Estimated by a model fitted to DFT

Task: estimate the ML-DFT-r2SCAN result for interstitial carbon (C_i) diffusion in β-silicon nitride (q=0).
Answer: migration barrier 1.11 eV

Q: What does ML-estimated DFT-r2SCAN give for Ni migration by the interstitial mechanism in HfO2 [P21/c] (monoclinic, charge +3)?
A: The migration barrier is 3.55 eV.

Task: estimate the surrogate DFT-r2SCAN result for vacancy-assisted diffusion of substitutional tungsten on zinc sites in zincblende zinc sulphide (q=-3).
Answer: migration barrier 1.67 eV

Q: What does surrogate DFT-r2SCAN give for Nb migration by the interstitial mechanism in AlAs [F-43m] (zinc-blende, charge +2)?
A: The migration barrier is 1.96 eV.

Task: estimate the surrogate DFT-HSE06 result for interstitial iron (Fe_i) diffusion in garnet YAG (q=0).
Answer: migration barrier 0.59 eV

Task: estimate the surrogate DFT-r2SCAN result for vacancy-assisted diffusion of substitutional iodine on fluorine sites in fluorite-type calcium fluoride (q=-1).
Answer: migration barrier 2.82 eV

Q: What does ML-DFT-r2SCAN give for Be migration by the vacancy mechanism in Ag [Fm-3m] (fcc, on Ag's site, paired with a vacancy of Ag)?
A: The migration barrier is 0.48 eV.

Task: estimate the surrogate DFT-r2SCAN result for Ti migration by the interstitial mechanism in ZnTe [F-43m] (zinc-blende, charge +4).
Answer: migration barrier 1.59 eV

Task: estimate the surrogate DFT-r2SCAN result for interstitial hafnium (Hf_i) diffusion in bulk 2H-tungsten diselenide (q=+4).
Answer: migration barrier 1.6 eV

Q: What does ML-estimated DFT-r2SCAN give for vacancy-assisted diffusion of substitutional lutetium on gallium sites in GaAs (gallium arsenide) (q=-3)?
A: The migration barrier is 2.22 eV.

Q: What does ML-DFT-r2SCAN give for interstitial platinum (Pt_i) diffusion in bixbyite scandia (q=+2)?
A: The migration barrier is 1.79 eV.

Task: estimate the estimated DFT-r2SCAN result for Ba migration by the vacancy mechanism in Ga2O3 [C2/m] (β-phase, on Ga's site, paired with a vacancy of Ga, charge -4).
Answer: migration barrier 2.42 eV

Task: estimate the ML-predicted DFT-r2SCAN result for interstitial manganese (Mn_i) diffusion in AlN (aluminum nitride) (q=+1).
Answer: migration barrier 1.66 eV

Q: What does estimated DFT-r2SCAN give for interstitial oxygen (O_i) diffusion in diamond-cubic carbon (q=0)?
A: The migration barrier is 3.51 eV.

Q: What does ML-estimated DFT-r2SCAN give for interstitial bromine (Br_i) diffusion in wurtzite beryllium oxide (q=-1)?
A: The migration barrier is 1.89 eV.

Q: What does surrogate DFT-r2SCAN give for Ba migration by the vacancy mechanism in NiSi2 [Fm-3m] (fluorite-type, on Ni's site, paired with a vacancy of Ni)?
A: The migration barrier is 3.19 eV.